Approximate values from a learned model for materials that may not exist.

When monolayer HfSe2 on IrTe2 is calculated with ML-r2SCAN+rVV10, the unrelaxed work of separation is 0.28 J/m².
When the Pr–In antisite pair in PrInO3 (praseodymium indium oxide) (P6_3cm) (charge: 0) is calculated with ML-DFT-r2SCAN, the energy to exchange two nearby atoms is 1.17 eV.
We ran ML-DFT-r2SCAN on IrPd5S (iridium palladium sulfide) (P4/mmm) and found that its bulk modulus is 180 GPa.
When Nb2Se2O11 (C2/m) is calculated with ML-r2SCAN+U, the electronic permittivity is 4.05.